Surrogate-model predictions

Task: estimate the ML-estimated r2SCAN result for Ca(i)(+2) in orthorhombic YF3.
Answer: activation energy for migration 1.6 eV